the Nb2CS2–single-layer SnO interface was studied in ML-r2SCAN+rVV10, where its unrelaxed work of separation W_sep equals 0.27 J/m².